| crystal | method | remark | W_sep [J/m²] |
|---|---|---|---|
| W(110)/Sr-terminated orthorhombic perovskite-type SrHfO3(010) stack | ML-r²SCAN+rVV10 | this method failed a lab check | 1.2 |
| Fe(110)/C(110) (diamond type) stack | ML-r²SCAN+rVV10 | this method failed a lab check | 5.2 |
| CuAu(101)/Li-terminated γ-LiAlO2-type LiAlO2(101) stack | ML-r²SCAN+rVV10 | this method failed a lab check | 0.6 |
| Pd(001) on Sr-ended SrHfO3(010) (orthorhombic perovskite structure) | ML-r²SCAN+rVV10 | this method failed a lab check | 1.2 |
| Pt(001)/andalusite-type Al2SiO5(101) stack | ML-r²SCAN+rVV10 | this method failed a lab check | 0.9 |
| Pt(111)/Sr-terminated cubic perovskite-type SrVO3(001) stack | ML-r²SCAN+rVV10 | this method failed a lab check | 1.5 |
| Os(0001) on SrMoO4(001) (scheelite structure) | ML-r²SCAN+rVV10 | this method failed a lab check | 1.0 |
| CuZn(110)/SiO2(0001) (quartz type) stack | ML-r²SCAN+rVV10 | this method failed a lab check | 0.3 |
| Ti(0001)/TiO2(101) (rutile type) stack | ML-r²SCAN+rVV10 | this method failed a lab check | 3.7 |
| Al(001)/rock salt-type HfN(001) stack | ML-r²SCAN+rVV10 | this method failed a lab check | 2.1 |
| Ga(010) on B-ended ScB2(11−21) (aluminium diboride structure) | ML-r²SCAN+rVV10 | this method failed a lab check | 2.6 |
| Ru(0001)/Al-terminated 211 MAX-type V2AlC(0001) stack | ML-r²SCAN+rVV10 | this method failed a lab check | 4.9 |